Task: estimate the ML-r2SCAN with HSE06 band edges result for a film of ZrIr2 on AlAs(110) (remark: this method failed a lab check).
Answer: φBn 0.7 eV

Task: estimate the ML-r2SCAN with HSE06 band edges result for a film of V3Si on 3C-SiC(001) (remark: this method failed a lab check).
Answer: φBn 0.3 eV

Q: What does ML-r2SCAN with HSE06 band edges give for a film of Fe2P on c-BN(001) (remark: this method failed a lab check)?
A: The φBn is 3.3 eV.

Q: What does ML-r2SCAN with HSE06 band edges give for Ti2AlN on H-terminated diamond(001) (remark: this method failed a lab check)?
A: The φBn is 4.9 eV.

Q: What does ML-r2SCAN with HSE06 band edges give for a film of LaPd3 on SiGe(001) (remark: this method failed a lab check)?
A: The φBn is 0.6 eV.

Q: What does ML-r2SCAN with HSE06 band edges give for a film of CaAu5 on 3C-SiC(001) (remark: this method failed a lab check)?
A: The φBn is 0.3 eV.

Task: estimate the ML-r2SCAN with HSE06 band edges result for a film of ErBi on β-Ga2O3(-201) (remark: this method failed a lab check; 4f levels left out).
Answer: φBn -0.2 eV

Q: What does ML-r2SCAN with HSE06 band edges give for a film of α-FeSi2 on 3C-SiC(001) (remark: this method failed a lab check)?
A: The φBn is 0.4 eV.

Q: What does ML-r2SCAN with HSE06 band edges give for a film of Ni on ZnO(10-10) (remark: this method failed a lab check)?
A: The φBn is 0.2 eV.

Q: What does ML-r2SCAN with HSE06 band edges give for ScNi2 on InAlAs2(001) (remark: this method failed a lab check)?
A: The φBn is 0.3 eV.

Task: estimate the ML-r2SCAN with HSE06 band edges result for ZrPt3 on AlN(0001) (remark: this method failed a lab check).
Answer: φBn 3.1 eV

Task: estimate the ML-r2SCAN with HSE06 band edges result for a film of Zr3Au on InGaP2(110) (remark: this method failed a lab check).
Answer: φBn 0.8 eV